| Compound | Theory | Remark | Electron barrier [eV] |
|---|---|---|---|
| interface between PdCu and Ge(001) | ML-r2SCAN with HSE06 band edges | this method failed a lab check | 0.59 |
| interface between YPt₃ and AlGaAs₂(001) | ML-r2SCAN with HSE06 band edges | this method failed a lab check | 0.87 |
| interface between ZrGa and ZnO(0001) | ML-r2SCAN with HSE06 band edges | this method failed a lab check | -0.77 |
| interface between LaTe and 4H-SiC(0001̄) | ML-r2SCAN with HSE06 band edges | this method failed a lab check | 2.61 |
| interface between Ca₅Au₃ and Si(111) | ML-r2SCAN with HSE06 band edges | this method failed a lab check | 0.46 |
| interface between Pt₂Sn₃ and ZnO(0001̄) | ML-r2SCAN with HSE06 band edges | this method failed a lab check | 0.45 |
| Fe5Si3 on Si(001) | ML-r2SCAN with HSE06 band edges | this method failed a lab check | 0.57 |
| interface between Mg₂La and ZnO(0001̄) | ML-r2SCAN with HSE06 band edges | this method failed a lab check | -0.16 |
| interface between V₅Si₃ and AlGaN₂(0001) | ML-r2SCAN with HSE06 band edges | this method failed a lab check | 1.40 |
| interface between GdB₆ and CdSe(0001) | ML-r2SCAN with HSE06 band edges | this method failed a lab check; 4f levels left out | -0.45 |
| interface between ErH₂ and diamond(001) | ML-r2SCAN with HSE06 band edges | this method failed a lab check; 4f levels left out | 4.41 |
| interface between V₂AlC and Si(111) | ML-r2SCAN with HSE06 band edges | this method failed a lab check | 0.40 |